SeP3 [P21/m]
functional: ML-r²SCAN+rVV10
bulk modulus B: 28.6 GPa

AuIn [Pnma], (210) surface
functional: ML-RPBE
γ_surf: 0.38 J/m²

orthorhombic Na₂Be₂Si₃O₉ [Pnma, orthorhombic], (Si_Be + Be_Si) defect complex, charge: 0
functional: ML-r²SCAN
site-exchange energy for two neighboring atoms: 2.15 eV

Cs2Mo2O7 [P-1]
functional: ML-r²SCAN+U
remark: without LO-TO splitting
highest Γ-point phonon frequency: 955 1/cm

cubic aluminum rhodium telluride AlRhTe [F4̄3m, cubic], (100) facet
functional: ML-r²SCAN+rVV10
γ_surf: 0.93 J/m²

glassy Ta₄₆Ni₃₂B₇P₁₅ (at.%)
functional: ML-r²SCAN
remark: a learned potential made the glass; the modulus is about 15% above a fully relaxed glass's
elastic modulus: 178 GPa

Ag(001)–LiF(110) interface
functional: ML-r²SCAN+rVV10 with HSE06 band edges
Ec − EF at the interface: 5.96 eV

WRh2Ta [Pmmn]
functional: ML-r²SCAN
predicted bandgap: 0.00 eV

cubic zirconium zinc carbide Zr₆Zn₂₃C [Fm3̄m, cubic], (110) facet
functional: ML-r²SCAN
γ_surf: 1.63 J/m²

Hf2ON [I4mm]
functional: ML-r²SCAN
bulk modulus B: 243 GPa

Pd(111)–β-silicon nitride-type Si₃N₄(101̄0) interface
functional: ML-r²SCAN+rVV10 with HSE06 band edges
Ec − EF at the interface: 4.02 eV

monoclinic palladium aluminum germanide Pd₄AlGe₃ [Cm, monoclinic], Pd diffusing interstitially, path: the easiest
functional: ML-r²SCAN on a learned potential's paths
migration barrier Em: 0.45 eV